Machine-learning estimates, not calculations

formula; system; theory; neutral-state association energy [eV]
monoclinic HfO2; one Mn atom in an interstitial position immediately neighbouring the Mo_Hf substitutional defect; ML-estimated HSE06; 0.48